Surrogate-model predictions for possibly hypothetical materials (not simulated directly)

At the ML-r²SCAN with HSE06 band edges level, Zn on the Zr site (Zn_Zr) in ZrCu2Te2O (C2/m) (under the most favorable growth conditions for the defect) (remark: further charges may be stable) shows a formation energy ΔEf with the Fermi level at the center of the bandgap of 1.26 eV.
According to ML-HSE06 with spin–orbit coupling, In0.625Al0.375P/Al0.625Ga0.375As0.75Sb0.25 on GaAs(001) (remark: this method failed a lab check) has a conduction band offset (Al0.625Ga0.375As0.75Sb0.25 relative to In0.625Al0.375P) of -0.01 eV.
According to ML-r²SCAN+rVV10 with HSE06 band edges, TiRu(110) on a MgAl2O4(110) substrate (remark: this method failed a lab check) has an electron barrier height of 2.95 eV.
At the ML-DFT (r2SCAN) level, a CoAs2(100) slab (Pa-3) shows an E_surf of 0.96 J/m^2.
According to ML-r²SCAN+rVV10, GaLiRb2F6 (Pmm2) (remark: without LO-TO splitting) has an ω_max(Γ) of 560 cm^-1.
According to ML-r²SCAN+rVV10, MgZnTe2Pt2O12 (R3) (at 300 kelvin) has a lattice thermal conductivity without isotope scattering of 13.3 W/mK.
At the ML-DFT (r2SCAN) level, Tl in Pd at 600 K shows a ΔG_seg at grain boundaries of -0.27 eV.
According to ML-DFT (r2SCAN), Au/Ga site exchange in GaAu2 (Pnma) (charge: 0) has a formation energy of a close antisite pair of 0.43 eV.
According to ML-HSE06 with spin–orbit coupling, the Al0.5625Ga0.4375Sb/Cd0.125Mg0.875Se heterojunction on Cd0.875Mg0.125Se(110) (remark: this method failed a lab check) has a valence band offset (Al0.5625Ga0.4375Sb relative to Cd0.125Mg0.875Se) of 2.17 eV.
At the ML-r²SCAN+rVV10 level, the PbI2 monolayer/TiSe2 interface shows a Wad (unrelaxed) of 0.20 J/m^2.
According to ML-DD-RSH-CAM, N on Se's site in ZnIn2TeSe3 (P1) (remark: further charges may be stable) has a trap level Et − Ev (0/−1) of 0.92 eV.
At the ML-r²SCAN with HSE06's shift level, a-Hf0.65Si0.24Ba0.11O1.89 (remark: a learned potential made the glass; this method failed a lab check) shows an estimated Tauc band gap of 5.73 eV.